According to ML-RPBE, the (115) surface of VRu3Rh2Ir2 in Fmmm has an adsorption energy of OH calculated with the RPBE functional of -0.40 eV.
At the ML model of the study of adsorption in HSE06 (starting from r2SCAN's structures) level, the (013) facet of NiB2 in Pnma, orthorhombic shows a HCOO adsorption energy (HSE06) of -1.67 eV.
According to ML-r²SCAN, the (011) facet of La2HfZrP4 in P2/m, monoclinic has a H adsorption energy (r2SCAN) of -0.24 eV.
According to an ML model of the study of adsorption in HSE06 (starting from r2SCAN's structures), the (110) facet of Lu2HfGa in Fm-3m, cubic has an OH adsorption energy (HSE06) of -2.60 eV.
At the ML-r²SCAN level, the (100) facet of ZnIn2 in I4/mcm, tetragonal shows an adsorption energy of NH3 calculated with the r²SCAN functional of -0.40 eV.
According to an ML model of the study of adsorption in HSE06+D4 (starting from r2SCAN+rVV10's structures), the (100) facet of GaB26As27 in F-43m, cubic has an E_ads(H) from HSE06+D4 of -0.64 eV.
At the ML-RPBE level, the (010) facet of GaSbS3 in Cmc21, orthorhombic shows an adsorption energy of CO calculated with the RPBE functional of 0.03 eV.
According to ML-RPBE, the (001) surface of LaCo2H2 in I4/mmm has an adsorption energy of atomic oxygen at the GGA-RPBE level of -1.78 eV.
According to ML-r²SCAN, the (11-1) facet of MnPd4Pt in P2/m, monoclinic has a Cl adsorption energy (r2SCAN) of -1.26 eV.
According to an ML model of the study of adsorption in HSE06+D4 (starting from r2SCAN's structures), the (10-12) facet of Na2Co3Sn in P63/mmc, hexagonal has an E_ads(H) from HSE06+D4 of -0.67 eV.
At the ML-RPBE level, the (10-10) facet of AuGaO2 in P63/mmc, hexagonal shows an adsorption energy of atomic nitrogen at the GGA-RPBE level of 3.40 eV.
At the ML-RPBE level, the (112) facet of ThAuIn3 in I4mm, tetragonal shows an adsorption energy of atomic oxygen at the GGA-RPBE level of -1.54 eV.
At the ML model of the study of adsorption in HSE06 (starting from r2SCAN's structures) level, the (010) facet of YPtZn11 in C2/m, monoclinic shows an E_ads(Cl) from HSE06 of -1.79 eV.
At the ML model of the study of adsorption in HSE06+D4 (starting from r2SCAN+rVV10's structures) level, the (110) surface of CdZn2BeTe4 in Pmn21 shows a CO adsorption energy (HSE06+D4) of -0.59 eV.
According to an ML model of the study of adsorption in HSE06+D4 (starting from r2SCAN+rVV10's structures), the (100) facet of Nb2MoTc2 in P4mm, tetragonal has a COOH adsorption energy (HSE06+D4) of -2.63 eV.
According to an ML model of the study of adsorption in HSE06 (starting from r2SCAN's structures), the (10-10) facet of RuPt2Zn9 in P-3m1, trigonal has a CH3 adsorption energy (HSE06) of 0.82 eV.